Machine-learning estimates, not calculations

We ran estimated r²SCAN+rVV10 on Fm-3m Al(110) on Ibam Ba2ZnBi2(010) (remark: this method failed a lab check: work of separation) and found that its work of separation per unit area is 0.79 J/m2.
When cubic Al (111) on cubic TiNiSn (100) is calculated with estimated r²SCAN+rVV10 (remark: this method failed a lab check: work of separation), the work of separation per unit area is 2.56 J/m2.
We ran estimated r²SCAN+rVV10 on cubic Al (110) on cubic CsCl (100) (remark: this method failed a lab check: work of separation) and found that its work of separation per unit area is 0.4 J/m2.
We ran estimated r²SCAN+rVV10 on cubic ThTe (111) on hexagonal LaCu₂ (0001) and found that its work of separation per unit area is 2.33 J/m2.
When hexagonal Ti₃AlC₂ (0001) on tetragonal BPO₄ (100) is calculated with estimated r²SCAN+rVV10 (remark: this method failed a lab check: work of separation), the work of separation per unit area is 1.9 J/m2.
We ran estimated r²SCAN+rVV10 on hexagonal TaB₂ (0001) on cubic YbHg (110) and found that its work of separation per unit area is 3.03 J/m2.
We ran estimated r²SCAN+rVV10 on Ga (010) in contact with scheelite-structured PbWO₄ (101) (remark: this method failed a lab check: a work of adhesion's change between two substrates) and found that its interface separation energy is 0.51 J/m2.
When cubic Pb (100) on cubic Co₂MnSi (111) is calculated with estimated r²SCAN+rVV10, the work of separation per unit area is 2.46 J/m2.
When tetragonal TiGa₃ (112) on tetragonal Rb₂HgO₂ (110) is calculated with estimated r²SCAN+rVV10 (remark: this method failed a lab check: work of separation), the work of separation per unit area is 1.14 J/m2.
We ran estimated r²SCAN+rVV10 on C2/m TaAs2(20-1) on P63/mmc Ti3AlC2(0001) and found that its work of separation per unit area is 4 J/m2.
When I-42d AgAlTe2(103) on Cmcm BaPdS2(110) is calculated with estimated r²SCAN+rVV10, the work of separation per unit area is 0.48 J/m2.
We ran estimated r²SCAN+rVV10 on I-42m Cu2ZnGeS4(001) on F-43m BeSe(110) and found that its work of separation per unit area is 0.33 J/m2.
When Fe (110) in contact with Fe2P-structured Pd₂Si (0001) is calculated with estimated r²SCAN+rVV10 (remark: this method has passed no lab check, and failed one on pairs that react), the interface separation energy is 3.45 J/m2.
We ran estimated r²SCAN+rVV10 on P6/mmm NbB2(0001) on I-42d AgInSe2(103) (remark: this method failed a lab check: work of separation) and found that its work of separation per unit area is 3.02 J/m2.
When Li (110) in contact with aluminium diboride-structured YB₂ (101̄1) is calculated with estimated r²SCAN+rVV10 (remark: this method has passed no lab check, and failed one on pairs that react), the interface separation energy is 1.69 J/m2.
When hexagonal MoP (101̄1) on tetragonal Ta₂Si (112) is calculated with estimated r²SCAN+rVV10, the work of separation per unit area is 4.41 J/m2.
When orthorhombic K₂PtS₂ (001) on tetragonal RuIn₃ (001) is calculated with estimated r²SCAN+rVV10, the work of separation per unit area is 0.78 J/m2.
We ran estimated r²SCAN+rVV10 on cubic SrHg (100) on cubic Pt (111) and found that its work of separation per unit area is 3.27 J/m2.
We ran estimated r²SCAN+rVV10 on I4/mcm V5Si3(101) on P-4m2 InGaAs2(100) [zincblende (110)] (remark: this method failed a lab check: work of separation) and found that its work of separation per unit area is 2.33 J/m2.
When cubic TiC (100) on hexagonal WB₂ (0001) is calculated with estimated r²SCAN+rVV10, the work of separation per unit area is 4.77 J/m2.
We ran estimated r²SCAN+rVV10 on tetragonal W₂B (001) on tetragonal ZnGeP₂ (100) (remark: this method failed a lab check: work of separation) and found that its work of separation per unit area is 3.38 J/m2.
We ran estimated r²SCAN+rVV10 on hexagonal AlB₂ (101̄2) on cubic Au (100) and found that its work of separation per unit area is 2.65 J/m2.
When TiAl(101) on Nb2O5(110) (B-type pentoxide structure) is calculated with estimated r²SCAN+rVV10 (remark: this method failed a lab check: a work of adhesion's change between two substrates), the interface separation energy is 2.18 J/m2.
We ran estimated r²SCAN+rVV10 on Tl (0001) in contact with B-terminated CuAl2-structured Ta₂B (001) (remark: this method has passed no lab check, and failed one on pairs that react) and found that its interface separation energy is 1.62 J/m2.